Surrogate-model predictions

Q: What does estimated r2SCAN+rVV10 give for Pmmn CuTe(001) on P42/mnm RuO2(100)?
A: The work of separation is 0.3 J/m².

Q: What does estimated r2SCAN+rVV10 give for a hexagonal Cd(101̄0)/hexagonal LaGa₂(101̄1) junction?
A: The work of separation is 1.6 J/m².

Task: estimate the estimated r2SCAN+rVV10 result for a cubic PrH₂(111)/cubic Al(111) junction.
Answer: work of separation 1.4 J/m²

Task: estimate the estimated r2SCAN+rVV10 result for the interface between Re(0001) and CeO₂(110) (remark: this method failed a lab check: a work of adhesion's change between two substrates).
Answer: work of separation 1.8 J/m²

Q: What does estimated r2SCAN+rVV10 give for an orthorhombic TiB(101)/trigonal Pr₂O₂Se(011̄1) junction (remark: this method failed a lab check: work of separation)?
A: The work of separation is 2.1 J/m².

Q: What does estimated r2SCAN+rVV10 give for an orthorhombic MoGe₂(100)/trigonal Ti₃O(0001) junction?
A: The work of separation is 4.1 J/m².

Q: What does estimated r2SCAN+rVV10 give for a cubic CuAu₃(100)/cubic InP(100) junction (remark: this method failed a lab check: work of separation)?
A: The work of separation is 2.4 J/m².

Q: What does estimated r2SCAN+rVV10 give for a tetragonal NbTe₄(100)/orthorhombic CaBr₂(010) junction (remark: this method failed a lab check: work of separation)?
A: The work of separation is 0.2 J/m².

Task: estimate the estimated r2SCAN+rVV10 result for a cubic ThP(100)/hexagonal AlTi₄N₃(0001) junction.
Answer: work of separation 2.9 J/m²

Q: What does estimated r2SCAN+rVV10 give for a tetragonal TaP(103)/hexagonal Lu(101̄0) junction?
A: The work of separation is 3.4 J/m².

Q: What does estimated r2SCAN+rVV10 give for a tetragonal Sn(101)/hexagonal PbI₂(0001) [4H polytype] junction (remark: this method failed a lab check: work of separation)?
A: The work of separation is 0.2 J/m².

Task: estimate the estimated r2SCAN+rVV10 result for a cubic BP(110)/cubic Li₂AgSb(110) junction.
Answer: work of separation 1.2 J/m²

Task: estimate the estimated r2SCAN+rVV10 result for Fm-3m Cu(111) on F-43m ZnS(100) (remark: this method failed a lab check: work of separation).
Answer: work of separation 1.4 J/m²

Q: What does estimated r2SCAN+rVV10 give for I4/mmm Hf3Te2(001) on P2/c ScNbO4(110) (remark: this method failed a lab check: work of separation)?
A: The work of separation is 0.3 J/m².

Q: What does estimated r2SCAN+rVV10 give for a tetragonal SnF₄(001)/cubic VFeSb(100) junction?
A: The work of separation is 1.9 J/m².

Q: What does estimated r2SCAN+rVV10 give for Ca(111) on ScN(001) (rock salt structure) (remark: this method failed its lab check)?
A: The work of separation is 1 J/m².

Q: What does estimated r2SCAN+rVV10 give for a hexagonal CoSn(0001)/hexagonal SrPd₅(101̄0) junction?
A: The work of separation is 3.4 J/m².

Q: What does estimated r2SCAN+rVV10 give for a hexagonal AlTi₄N₃(0001)/cubic AlSb(111)B junction (remark: this method failed a lab check: work of separation)?
A: The work of separation is 3.4 J/m².

Task: estimate the estimated r2SCAN+rVV10 result for Pcca BiGaO3(100) on Pnma Sr3GeO(010).
Answer: work of separation 1.5 J/m²

Task: estimate the estimated r2SCAN+rVV10 result for a tetragonal MgSiAs₂(101)/tetragonal AuBr(001) junction.
Answer: work of separation 0.3 J/m²

Q: What does estimated r2SCAN+rVV10 give for a cubic RbHgF₃(100)/trigonal Ho₂O₂Se(0001) junction?
A: The work of separation is 1.3 J/m².

Task: estimate the estimated r2SCAN+rVV10 result for Fddd TiSi2(111) on P42/mnm Ti2N(210).
Answer: work of separation 3.4 J/m²

Task: estimate the estimated r2SCAN+rVV10 result for a tetragonal CuAu(001)/orthorhombic Co₂Si(001) junction.
Answer: work of separation 3.4 J/m²

Q: What does estimated r2SCAN+rVV10 give for P-3m1 BaMg2Sb2(10-11) on P63/mmc WSe2(0001)?
A: The work of separation is 0.3 J/m².